A fitted model's guesses for known or invented materials (not calculations)

88.9ZnO–11.1Li2O glass (mol%) by ML-r²SCAN+rVV10 (remark: a learned potential made the glass) -> Young's modulus 83 GPa
C12H10CdF2Br2O6 [P2_1/c] by ML-r²SCAN+rVV10 -> effective hole mass 8.3 m0
Ir(001) on ZnTiO3(10−14) (ilmenite structure) by ML-r²SCAN+rVV10 with HSE06 band edges -> electron Schottky barrier 1.84 eV
ruthenium metal [P6_3/mmc], isolated S solute atom by ML-DFT-r2SCAN -> ΔH_sol (elemental solute reference) 1.65 eV
Mg2In4Mo3Se6S8 [Cm] by ML-r²SCAN+rVV10 -> effective mass of electrons 1.05 m0
Sc2AlN3 [P-3m1] by ML-DFT-r2SCAN -> directionally averaged lattice thermal conductivity κ_l at 300 K for a monoisotopic composition (Peierls–Boltzmann equation, r2SCAN) 18.2 W/mK
InC2 [P-3] by ML-DFT-r2SCAN -> Drude plasma frequency 5.08 eV
Ru host with Ni solute at T = 750 K by ML-DFT-r2SCAN -> Gibbs free energy of grain boundary segregation -0.38 eV
PtCoO2 in contact with Ge (111) by ML-DFT-r2SCAN -> interface energy -1.96 J/m^2
Re5Al8 [I4/m] by ML-r²SCAN, quasi-harmonic to first order -> direction-averaged linear expansion coefficient α_L(300 K) computed with the r2SCAN functional 6.8 10⁻⁶/K
4H-SiC/a-Si0.9B0.1O1.95 interface by ML-r²SCAN with hybrid band edges (remark: a learned potential made the glass; this method failed a lab check) -> electron barrier height 3.19 eV
TiAl (101) bonded to SiO2 (111) (α-cristobalite type) by ML-r²SCAN+rVV10 with HSE06 band edges -> electron Schottky barrier 3.95 eV